Estimated by a model fitted to DFT

| Compound | Space group | Case | Functional | Remark | Result |
|---|---|---|---|---|---|
| rutile SnO2 | - | complex of Ga at a Sn site and a Mn interstitial | surrogate HSE06 | shallow levels aren't counted | +2/+1 level, VBM-referenced 1.79 eV |
| ferroelectric orthorhombic HfO2 | - | Ag on Hf's site next to Sc on Hf's site | ML-estimated HSE06 | shallow levels aren't counted | position of the -3/-4 level above the VBM 2.1 eV |
| diamond | - | As on C's site next to F on C's site | ML-predicted HSE06 | shallow levels aren't counted | E(+2/+1) − E_VBM 0.69 eV |
| β-SiC | - | nearest-neighbour pair of the S-on-C substitution and one Mg atom in place of a host C atom | estimated HSE06 | shallow levels aren't counted | position of the +3/+2 level above the VBM 0.13 eV |
| α-Al2O3 | R-3c | F on O's site next to In on Al's site | ML-HSE06 | shallow levels aren't counted | transition level above valence band (+1/-1) 6.59 eV |
| bulk 2H-MoS2 | - | Sn_Mo-Ti_Mo pair | estimated HSE06 | shallow levels aren't counted | ε(0/-1) referenced to the valence band edge 0.07 eV |
| HfZrO4 | Pc | Ge substituting for Zr beside C substituting for Hf, an ordered alloy | ML-predicted HSE06 | shallow levels aren't counted | ε(-2/-4) above the valence band maximum 4.6 eV |
| wurtzite BeO | - | Ag_Be substitutional defect immediately neighbouring C on the O sublattice | estimated HSE06 | shallow levels aren't counted | ε(-2/-3) above the valence band maximum 5.72 eV |